{"formula": "Nb3Co3C", "sg": "Fd-3m, #227", "xc": "ML-r2SCAN meta-GGA", "Debye temperature of the mean phonon frequency [K]": 458}
{"formula": "Y5Rh4Zn", "sg": "P4/mmm", "xc": "ML-r2SCAN meta-GGA", "reflectance (650 nm) [%]": 57.1}
{"formula": "La5Pb3", "sg": "I4/mcm, #140", "xc": "ML-r2SCAN meta-GGA", "Poisson ratio": 0.291}
{"formula": "ZnMnSb4O8", "sg": "F-43m, #216", "xc": "ML-r2SCAN+U and HSE06", "largest longitudinal g [mV m/N]": 54}
{"formula": "NaBiAs2O7", "sg": "C2, #5", "xc": "ML-r2SCAN shifted to the HSE06 gap+SOC", "birefringence at 589 nm": 0.052}
{"formula": "Ti4Cu2O4F7", "sg": "Pnnm, #58", "xc": "ML-r2SCAN+U", "spin polarisation of current [%]": 94}
{"formula": "SmBi2Se4I", "sg": "Cm, #8", "xc": "ML-r2SCAN shifted to the HSE06 gap", "refractive index at 589 nm (along c)": 3.69}
{"formula": "PdSi(011) (Pnma)/Ti3AlC2(0001) (P6_3/mmc)", "xc": "ML-r2SCAN+rVV10", "contact potential [eV]": 0.04}